These calculated values have been blurred a little, so none is exact

{"formula": "monoclinic HfO2", "sg": "P21/c", "case": "W_Hf-Sc_Hf", "xc": "approximate HSE06", "E_bind for neutral pair from neutral constituents (positive if bound) [eV]": 2.9}